Machine-learning estimates for possibly hypothetical materials (not first-principles results).

Task: estimate the ML-r2SCAN+rVV10 with HSE06 band edges result for zircon-type ZrSiO4 (110) covered by cubic AlP (110).
Answer: valence band offset Ev(AlP) − Ev(ZrSiO4) 3.60 eV

Task: estimate the ML-r2SCAN result for a (331)-oriented surface of PtCeSr2O6 (Fm-3m).
Answer: specific surface energy 1.39 J m⁻²

Task: estimate the ML-r2SCAN result for the B–Ac antisite pair in AcBS3 (Pna21) (charge: 0).
Answer: formation energy of a close antisite pair 4.99 eV

Q: What does ML-r2SCAN+rVV10 give for RbAsPuSe3 (Cmcm)?
A: The estimated VBM–CBM gap is 0.07 eV.

Q: What does ML-r2SCAN+rVV10 give for a tetragonal InGaP2 (100) [zincblende (110)]/cubic BaSnO3 (100) junction, fit 2 (remark: this method failed a lab check)?
A: The ideal work of separation is 1.14 J m⁻².

Q: What does ML-r2SCAN+D3 give for amorphous Te–Se (20 at.% Te and 80 at.% Se) (remark: a learned potential made the glass)?
A: The estimated gap without tail states is 1.25 eV.

Q: What does ML-BEEF-vdW, on RPBE's structures give for a (0001)-oriented surface of Sr3B2O6 (P3m1)?
A: The BEEF-vdW adsorption energy of CO is -0.26 eV.

Q: What does ML-r2SCAN give for the (11-20) surface of Y2Ge (P-62m)?
A: The specific surface energy is 1.08 J m⁻².